Neural-network predictions

compound & symmetry & system & method & remark & result \\
\hline
CaAgSZn & P4mm, #99 & - & ML-r2SCAN meta-GGA & - & plasma frequency 4.5 eV \\
Sn3Pt2Y3 & Cmcm, #63 & - & ML-DFT (PBEsol) & - & resistivity at 300 K 41 μΩ cm \\
MoWRaO7(23-1) & P21/c, #14 & - & ML-r2SCAN meta-GGA & - & ionization potential 7.4 eV \\
Li8N2Se & I41md, #109 & Br on the Se site & ML-HSE06 hybrid DFT & further charges may be stable & transition level above valence band (+1/0) 2.6 eV \\